Learned estimates of DFT results for possibly hypothetical materials (not simulated directly).

ML-r2SCAN+rVV10 with HSE06 band edges run on tetragonal Bi₂OS₂(001) on a tetragonal Ba₂CaWO₆(110) substrate finished: valence offset (film less substrate) = 2.07 eV
ML-r2SCAN+rVV10 with HSE06 band edges run on cubic K₂Se(111) on a tetragonal CuInSe₂(103) substrate finished: valence offset (film less substrate) = -0.23 eV
ML-r2SCAN+rVV10 with HSE06 band edges run on cubic ZnS(100) on a monoclinic HfZrO₄(001) [ferroelectric hafnia (100)] substrate finished: valence offset (film less substrate) = 2.52 eV
ML-r2SCAN+rVV10 with HSE06 band edges run on hexagonal CdSe(101̄0) on a cubic GaP(110) substrate finished: valence offset (film less substrate) = -0.41 eV